A fitted model's guesses for possibly hypothetical materials.

La2Cu7Ga3 [P21212] by ML-DFT-r2SCAN → 400–700 nm absorption cross section per volume of a sphere in water in the small-particle limit 20.5 μm²/μm³